Estimated by a model fitted to DFT

{"compound": "yttrium(0001)/Li-terminated lithium aluminate (101) stack", "method": "estimated r²SCAN+rVV10", "remark": "this method failed a lab check: a work of adhesion's change between two substrates", "W_sep [J/m^2]": 1}